In place of calculations or measurements, all entries below give a machine-learned model's estimate of what the named method would yield. Some random noise has been added.

System: Ag(111)/B-ended TiB2(0001) (aluminium diboride structure) with 10.8 P atoms per square nanometre between film and substrate (remark: not checked against measurements); functional: ML-estimated r2SCAN; work of separation after relaxation: 0.88 J/m².
Method: ML-estimated HSE06; property: defect-defect binding energy; structure: Y occupying one Si site with an extra Zn atom between lattice sites as its nearest neighbour in silicon (remark: all defects neutral); value: 2.58 eV.
Result for an interface between amorphous Y0.8Al0.2O1.5 and Si(001) containing the N interstitial (remark: an idealized interface; a learned potential made the glass), ML-estimated r2SCAN level, dopant segregation energy (best interface site relative to the semiconductor interior, negative if the interface is preferred): about -1.9 eV.
Note on the Cl_Se substitutional defect immediately neighbouring substitutional Cr on the W site in monolayer WSe2: binding energy (drop in energy from two distant neutral defects to one neutral pair) with ML-estimated HSE06 is about 1.7 eV.
Checked the ML-estimated HSE06 neutral-pair binding energy (positive when the pair is more stable than its separate neutral parts) for a defect pair in monoclinic ZrO2 with an extra Fe atom between lattice sites next to the Pt interstitial and got 0.92 eV.
The short answer is that the ML-estimated r2SCAN relaxed separation work for Nb(110) in contact with rutile-type MgF2(101) across an interface containing 1.3e15 Cl atoms per square centimetre (remark: not checked against measurements) is 0.1 J/m².
